Estimated by a model fitted to DFT

ML-predicted r2SCAN+rVV10 gives Ni(001) on MgB-ended MgB2(10−14) (aluminium diboride structure) (remark: this method has passed no lab check, and failed one on pairs that react) an interface separation energy of 3.67 J/m^2.